Output of a DFT surrogate for materials that may not exist (not calculations):

compound, space group, theory, result
Ti3V8Co, P3m1, ML-r2SCAN, predicted SOC-corrected band gap 0.00 eV
CrNi5P, P4/mmm, ML-r2SCAN, 450 nm reflectance 58.8 %
K2TiOS2, P-1, ML-r2SCAN, vib. free energy (200 K) 18.5 meV per atom
C14H12N2NiO2, P2_1/c, ML-r2SCAN, width of the largest phonon bandgap 1360 cm⁻¹
YMgZn2Ge2, F-43m, ML-r2SCAN, wavelength of the reflectance dip 524 nm
Y2AgSi3, Imm2, ML-r2SCAN, Im ε_inter at ħω = 5 eV 8.6
TiTaCRh, F-43m, ML-r2SCAN, 650 nm reflectance 53.6 %
CoZr4O9, P1, ML-r2SCAN and PBEsol+U, highest thickness coupling coefficient k_t² 0.74 %